These calculated values have been blurred a little, so none is exact.

Using approximate r2SCAN, we find that the migration barrier height along [0 0 1] for Ru migration by the interstitial mechanism in Si2N2O (Cmc21, orthorhombic, charge +1, unpaired electrons: 3) is 0.97 eV.
The Schottky barrier to the conduction band that approximate r2SCAN with HSE06 band edges assigns to Co on AlGaN2(0001) (remark: this method failed its lab check) is 2.49 eV.
Property: activation barrier for 3D migration (upper bound); system: migration of the Zr interstitial in α-quartz GeO2 (P3121, charge state +4); approximate r2SCAN value: about 1.57 eV.
Approximate HSE06 binding energy E_b (neutral defects, positive if bound) for a substitutional As impurity at the Te site next to a substitutional Ag impurity at the Cd site (As_Te–Ag_Cd) in CdTe (remark: the host may rearrange around Ag_Cd–As_Te(0)): 0.76 eV.
